AlP(110)/MgMoO4(110) junction by ML-r²SCAN+rVV10 with HSE06 band edges => valence band lineup (AlP measured from MgMoO4) 3.1 eV
Sr3P4(110)/ThO2(111) junction by ML-r²SCAN+rVV10 with HSE06 band edges => valence band lineup (Sr3P4 measured from ThO2) 3.2 eV
Rh2O3(100)/AgCl(100) junction by ML-r²SCAN+rVV10 with HSE06 band edges => valence band lineup (Rh2O3 measured from AgCl) 0.6 eV
HfGeO4(001)/Ba2NF(01-12) junction by ML-r²SCAN+rVV10 with HSE06 band edges => valence band lineup (HfGeO4 measured from Ba2NF) -4.8 eV
KPrO2(10-14)/BiS2(10-1) junction by ML-r²SCAN+rVV10 with HSE06 band edges (remark: 4f levels left out) => valence band lineup (KPrO2 measured from BiS2) -1.0 eV
ScPdSb(110)/LaInO3(100) junction by ML-r²SCAN+rVV10 with HSE06 band edges => valence band lineup (ScPdSb measured from LaInO3) 3.4 eV
AlN(10-10)/SrTiO3(100) junction by ML-r²SCAN+rVV10 with HSE06 band edges => valence band lineup (AlN measured from SrTiO3) 0.9 eV
SnO2(110)/Mg2NF(101) junction, fit 2 by ML-r²SCAN+rVV10 with HSE06 band edges => valence band lineup (SnO2 measured from Mg2NF) -2.2 eV